Formula; Space group; Functional; Reflectance (dip in reflectance) [%]
Ba3Sr2Y3Al8Ni8; P3m1; ML-r2SCAN meta-GGA; 45
TaNi3; Pm-3m; ML-r2SCAN meta-GGA; 56
Sc6Rh7Sn16; Fm-3m; ML-r2SCAN meta-GGA; 48
La4GeAs2Se; P2/m; ML-r²SCAN+rVV10; 29
Ca3Ag8Sn; R3m; ML-r2SCAN meta-GGA; 59
Sc6Cr5Cu2GeAu4; R3m; ML-r2SCAN meta-GGA; 46
Cr3NbN4; Cmmm; ML-r2SCAN meta-GGA; 35
Sc2HfSnB; P4/mmm; ML-r2SCAN meta-GGA; 45
Y6Sc4Sb2As3Rh5; Amm2; ML-r2SCAN meta-GGA; 41
K3Cu4S4; Pbam; ML-r2SCAN meta-GGA; 12
YSc2W9N4; I-42d; ML-r2SCAN meta-GGA; 48
Sc3Cu6Ge2Au4; P4mm; ML-r2SCAN meta-GGA; 46